Approximate values: calculated results with some random noise added.

Within the approximate r2SCAN (Ansatz, on VASP's structure) approximation, the electron barrier height shift for sample 4 of the Si/amorphous Ti0.33Si0.67 junction with Ga in place of Si at site 1 of the film (neighbour shell of 4 Si) takes the value about 0.2 eV.
The approximate HSE06 (VASP, unrelaxed) data give the electron barrier height shift for B for Si in plane 4 (site 2, with 4 Si as neighbours) at a contact of amorphous Ti0.50Si0.50 on Si, sample 5 as 0.6 eV.
For the In_Si point defect in layer 1 of Si0.5Ge0.5/a-Ti0.33(Si,Ge)0.67 interface sample 2 (site 2, coordination environment: 1 Ti, 2 Ge, 2 Si), the approximate HSE06 (VASP, unrelaxed, k points: 2) electron barrier height shift is 0.22 eV.
Checked the approximate HSE06 (VASP, unrelaxed) electron barrier height shift for P for Si in the film (site 19, with 7 Ti and 2 Si as neighbours) at a contact of amorphous Ti0.50Si0.50 on Si, wide sample 5 and got about 0.1 eV.
The table lists the approximate HSE06+SOC electron barrier height shift for the arsenic interstitial at site 3 (1 Hf and 5 Si neighbours) in an amorphous Hf0.50Si0.50 contact layer on silicon (sample 4) as about -0.16 eV.
For reference, the approximate r2SCAN (VASP, relaxed, force limit: 0.01, spin orbit: False) electron barrier height shift for the tin dopant replacing silicon at film site 3, next to 7 Ti and 3 Si atoms, in sample 14 of an amorphous Ti0.50Si0.50 contact to silicon is about 0.1 eV.
In the approximate HSE06+SOC description of Al for Ge in plane 1 (site 4, with 3 Ti, 2 Ge and 1 Si as neighbours) at a contact of amorphous Ti0.50(Si,Ge)0.50 on Si0.5Ge0.5, sample 9, the electron barrier height shift is about 0.2 eV.
If you need the electron barrier height shift for the arsenic dopant replacing silicon at film site 5, next to 7 Ti and 1 Si atoms, in sample 4 of an amorphous Ti0.50Si0.50 contact to silicon, approximate HSE06+SOC gives about -0.08 eV.
The electron barrier height shift for C in a void of the film (site 1, with 3 Ti and 1 Ge as neighbours) at a contact of amorphous Ti0.50Ge0.50 on Ge, sample 2, according to approximate r2SCAN (VASP, relaxed), is about -0.03 eV.
In the case of silicon contacted by amorphous Ti0.33Si0.67 (sample 2) with P in place of Si at site 1 of plane 3 (4 neighboring Si atoms), the electron barrier height shift from approximate r2SCAN (VASP, relaxed) is -0.69 eV.
Approximate HSE06 (Ansatz, unrelaxed, k points: 2) | the Si/amorphous Ti0.50Si0.50 interface (sample 14) with B in place of Si at site 3 of layer 1 (neighboring atoms: 4 Ti and 2 Si) | electron barrier height shift | 0.12 eV
Here the electron barrier height shift for the arsenic dopant replacing silicon at film site 3, next to 3 Y and 3 Si atoms, in sample 4 of an amorphous Y0.33Si0.67 contact to silicon is given by approximate r2SCAN (Ansatz, on VASP's structure) as about -0.1 eV.
Based on approximate r2SCAN (VASP, relaxed), the electron barrier height shift for silicon contacted by amorphous Ti0.50Si0.50 (sample 7) with Sb in place of Si at site 3 of plane 4 (4 neighboring Si atoms) is estimated at -0.7 eV.
Question: For sample 3 of the contact of amorphous Ti0.33(Si,Ge)0.67 on Si0.5Ge0.5 with Ge replaced by P at plane 3, site 3 (3 Ge and 1 Si neighbours), what is the electron barrier height shift in approximate r2SCAN (VASP, unrelaxed, k points: 4)? Answer: -0.75 eV.
The approximate r2SCAN (Ansatz, on VASP's structure) functional places the electron barrier height shift for silicon contacted by amorphous Ti0.50Si0.50 (sample 14) with S in place of Si at site 1 of plane 2 (4 neighboring Si atoms) at about -0.10 eV.
The electron barrier height shift obtained with approximate r2SCAN (VASP, unrelaxed, k points: 2) for the arsenic dopant replacing silicon at film site 13, next to 6 Ti and 2 Si atoms, in sample 6 of an amorphous Ti0.50Si0.50 contact to silicon is 0.1 eV.
